Surrogate-model predictions for real and hypothetical materials (not simulated directly)

| formula | space group | case | theory | remark | result |
|---|---|---|---|---|---|
| S4N2 | P42nm | Si on N's site | an ML model of the study of a defect (r2SCAN+rVV10, against HSE06's band edges) | further charges may be stable | ΔH_f of the defect at E_F = E_VBM + E_g/2 in its most favorable growth limit 3.9 eV |
| HfPt2In | #225 | - | ML-r2SCAN | - | plasma energy 6.0 eV |
| Ca (001) on a SrF2 (111) substrate | - | - | ML-r2SCAN+rVV10 | this method failed a lab check | separation work 0.4 J/m² |
| La4Y2MgCu8 | R3m | - | ML-r2SCAN | - | plasma energy 2.9 eV |
| K2PtS2 (011) (Immm) on top of MgGeP2 (001) (I-42d) | - | - | ML-r2SCAN+rVV10 with HSE06 band edges | - | valence band lineup (K2PtS2 measured from MgGeP2) -0.1 eV |
| Zr3AlN | #221 | - | ML-r2SCAN | - | plasma energy 3.4 eV |
| amorphous aluminum boron magnesium oxide (B/(Al+B+Mg) = 0.39, Mg/(Al+B+Mg) = 0.12) | - | - | ML-r2SCAN+rVV10 | a learned potential made the glass | ΔE_form -2.9 eV per atom |
| MgFe2F8 | #26 | iron interstitial (Fe_i), in the growth that favours it most | ML-r2SCAN with HSE06 band edges | further charges may be stable | E_form (E_F at midgap) -0.4 eV |
| SnSe7 | #2 | - | ML-r2SCAN and r2SCAN+rVV10 | - | low-frequency dielectric constant 13 |
| ScPd2Ga on AlN (000-1) | - | - | ML-r2SCAN with HSE06 band edges | this method failed a lab check | electron injection barrier 2.0 eV |
| LiFe21S32 | #5 | - | ML-r2SCAN+U | - | E_f -0.5 eV per atom |
| SrZn12GaAg2 | P222 | - | ML-r2SCAN | - | plasma energy 5.0 eV |
| Ta8Nb12SiC15 | #13 | - | ML-r2SCAN | - | intrinsic resistivity at 300 K 45 uOhm cm |
| C3H7MnNO7 | #2 | - | ML-r2SCAN+U | - | effective hole mass 18 m0 |
| Cu(AsF6)F | #74 | - | ML-r2SCAN | - | electron effective mass m* 10 m0 |
| Na2La2PaO6 | #12 | - | ML-r2SCAN+rVV10 | - | effective hole mass 23 m0 |
| UCo2IrO6 | #162 | - | ML-r2SCAN+U | - | electron effective mass m* 9 m0 |
| Fr2LaTh5O11N | #164 | - | ML-HSE06 | - | estimated band gap E_g 3.3 eV |
| TlTcBr5 | C2/c | - | ML-r2SCAN+rVV10 | - | electron effective mass m* 4 m0 |
| ZrGa on ZnO (10-10) | - | - | ML-r2SCAN with HSE06 band edges | this method failed a lab check | electron injection barrier -0.3 eV |
| Li3Mn2US6 | #12 | sulfur vacancy migration, ion charge: -2, path: the easiest | ML-r2SCAN on a learned potential's paths | - | barrier height for migration 0.9 eV |
| CaMgIr4 | F-43m | - | ML-r2SCAN | - | plasma energy 4.0 eV |
| amorphous Si78Hf14Al8 oxide | - | - | ML-r2SCAN+rVV10 | a learned potential made the glass | ρ 3.1 g/cm^3 |
| In2Te2S | #3 | - | ML-HSE06 | - | estimated band gap E_g 1.8 eV |